Throughout this document, values are a machine-learned model's estimates of what the named functional would produce, not calculations or measurements. Some random noise has been added.

We report the ML-predicted r2SCAN+rVV10 film-substrate work of separation (including relaxation, with the impurity remaining on the surface where it is more stable) for the Pt(111)/rock salt-type VN(001) interface after the addition of H at an areal density of 7.6 nm^-2 (remark: this method has passed no lab check, and failed one on pairs that react) as 1.4 J/m².
Entry for an interface holding 2.2 atoms of Cr per square nanometre between Au(001) and SnO2(100) (rutile structure) (remark: not checked against measurements): ML-predicted r2SCAN relaxed interfacial work of separation = 0.4 J/m².
Within the ML-predicted r2SCAN approximation, the relaxed work of separation (impurity left on the energetically preferred surface) for the Pd(001)-on-B-ended Mo2B(001) (CuAl2 structure) interface carrying B at a dose of 8.2e14 cm^-2 (remark: not checked against measurements) takes the value 2.42 J/m².
This section concerns Fe(110)/BaO-ended BaTiO3(001) (cubic perovskite structure) with 8.4e14 Cl atoms per square centimetre between film and substrate (remark: not checked against measurements), whose work of adhesion (energy per area to part the interface into relaxed surfaces, leaving the impurity where the energy is lower) in ML-predicted r2SCAN is 0.01 J/m².
For Ag(001)/rock salt-type TiN(001) with 6.2 atoms/nm² of Cl between film and substrate (remark: not checked against measurements), we find the ML-predicted r2SCAN separation energy per unit area (after relaxation, impurity kept on the side that minimizes the energy) to be 0.6 J/m2.
The ML-predicted r2SCAN+rVV10 result for the work of separation of fluorite-type CoSi2(111) covered first with S at a dose of 7.2e14 cm^-2 and then with NiAl(110) (remark: this method has passed no lab check, and failed one on pairs that react) is 0.6 J/m².
Going by ML-predicted r2SCAN, the relaxed separation energy per unit area for a film of Nb(110) on BaF2(110) (fluorite structure) with 4.5 atoms of H per square nanometre at the interface (remark: not checked against measurements) should be about 0.2 J/m2.
Note that the ML-predicted r2SCAN+rVV10 relaxed separation work (lower of the values for leaving the impurity on the film or on the substrate) for Ta(110) deposited over 1.2e15 O atoms per square centimetre on β-YF3-type YF3(111) (remark: this method failed a lab check: a work of adhesion's change between two substrates) is about 0.92 J/m2.
ML-predicted r2SCAN puts the impurity-modified work of separation for the Ir(111)/β-YF3-type YF3(111) junction incorporating F at 0.33 monolayer coverage (remark: not checked against measurements) at 0.69 J/m2.
In the case of the Ba(110)/TiC(110) (rock salt structure) boundary decorated with 7.6e14 Si atoms per square centimetre (remark: not checked against measurements), the relaxed work of adhesion from ML-predicted r2SCAN is about 1.66 J/m2.
The work of separation after relaxation that ML-predicted r2SCAN+rVV10 assigns to W(110) deposited over 9.3 F atoms per square nanometre on molybdenum disilicide-type WSi2(101) (remark: this method has passed no lab check, and failed one on pairs that react) is 0.6 J/m2.
